| formula | functional | remark | result |
|---|---|---|---|
| glassy silicon calcium oxynitride (Ca/(Si+Ca) = 0.36, N/(N+O) = 0.08) | ML-r2SCAN+rVV10 | a learned potential made the glass | density ρ 2.71 g/cm³ |
| amorphous SiO2/HfO2 with an oxide layer of 75% In and 25% Al | ML-r²SCAN | a learned potential made the glass; this method failed a lab check; the HfO2 is largely crystalline | ΔVt -0.096 V |